compound, space group, case, method, remark, result
monoclinic Sr(SH)2·H2S, #9, -, ML-DFT-r2SCAN, without LO-TO splitting, ω_max(Γ) 2935 cm^-1
CoAl (110) on a BaF2 (111) substrate, -, -, ML-r2SCAN+rVV10, this method failed a lab check, ideal work of separation (W_sep) 0.53 J m⁻²
"Na0.5K0.5TaO3/KSb0.5Ta0.5O3 heterostructure, (001) orientation, at the in-plane lattice constant of SrTiO3", -, -, an ML model of a dielectric-dependent hybrid+SOC, this method failed a lab check, VBO (K0.5Na0.5TaO3 relative to KTa0.5Sb0.5O3) 0.38 eV
orthorhombic magnesium tetraborate (MgB4O7), #40, -, ML-DFT-r2SCAN, -, effective mass of a hole (m*_h) 3.01 m_e
orthorhombic palladium dichloride (PdCl2), #58, -, ML-DFT-HSE06, -, estimated band gap 2.28 eV
cubic ZrO2 (111) on a tetragonal RbAgO (101) substrate, -, -, ML-r2SCAN+rVV10, this method failed a lab check, separation work 0.43 J m⁻²
tetragonal Cu1 Nb1 O2 Pt2 Se2, #115, -, ML-DFT-HSE06, -, estimated band gap 0.00 eV
non-crystalline Al0.93Si0.07O0.74N0.53, -, -, ML-r2SCAN+rVV10, a learned potential made the glass, formation energy -2.36 eV per atom
CsTmSiS4, P212121, "(010) surface, from the bulk band edges", ML-DFT-HSE06, 4f levels left out, IP 6.62 eV
"GaAs/ZnS0.3125Se0.5Te0.1875 heterostructure, (001) orientation, at the in-plane lattice constant of AlAs", -, -, ML-HSE06+SOC, this method failed a lab check, CBO (ZnS0.3125Se0.5Te0.1875 relative to GaAs) 0.16 eV
"Ba3Ni on a-HfO2, interfacial oxygen 4.5 nm⁻²", -, -, ML-DFT-r2SCAN, a learned potential made the glass; this method failed a lab check, effective metal work function 3.29 eV
a-SiO2/a-HfO2 interface with Ga–Sr oxide interlayer (cation ratio 50:50), -, -, ML-DFT-r2SCAN, a learned potential made the glass; this method failed a lab check; the HfO2 is largely crystalline, shift in threshold voltage -0.619 V
rhombohedral Cu4 Y3, #148, -, ML-DFT-r2SCAN, -, estimated band gap 0.00 eV
1L SnS2 on a PdTe2 electrode, -, -, ML-r2SCAN+rVV10, -, work of separation without relaxation 0.24 J m⁻²
monoclinic Ca1 Mg2 Si2 Sn1 Zn1, #5, -, ML-DFT-r2SCAN, -, intraband plasma frequency 2.47 eV
Ba2SrTi4PoO13, P-1, -, ML-DFT-r2SCAN, -, bulk modulus B_0 90 GPa
InGa7O12, P-1, interstitial H, ML-DD-RSH-CAM, further charges may be stable, (+1/0) defect level above the top of the valence band 5.39 eV
tetragonal Ag2 Ca1 Ge1 O4, #82, -, ML-DFT-HSE06, -, estimated band gap 1.99 eV
orthorhombic Ca2 Ge2 Pt1 Ru1, #72, (010)-oriented surface, ML-DFT-r2SCAN, -, workfunction 2.23 eV
orthorhombic Hf1 O6 Ti2, #65, -, ML-r2SCAN+rVV10, -, formation energy per atom -3.49 eV per atom
amorphous Al58Si34La8 oxide, -, -, ML-DFT-r2SCAN, a learned potential made the glass, static dielectric constant 8.0
"GaP0.9375As0.0625/Al0.875In0.125P heterostructure, (001) orientation, at the in-plane lattice constant of In0.1875Al0.8125As", -, -, ML-HSE06+SOC, this method failed a lab check, CBO (In0.125Al0.875P relative to GaAs0.0625P0.9375) -0.13 eV
"non-crystalline ZnO–Al2O3 (74.2 mol% ZnO, 25.8 mol% Al2O3)", -, -, ML-r2SCAN+rVV10, a learned potential made the glass, gravimetric density 4.36 g/cm³
orthorhombic As1 Ba2 O1 Rb1, #62, (110)-oriented surface, ML-DFT-r2SCAN, -, IP 1.85 eV